Surrogate-model predictions

* monoclinic HfO2, Ca_Hf-I_O pair: ML-HSE06 (remark: shallow levels aren't counted) transition level above valence band (+1/-1) 1.79 eV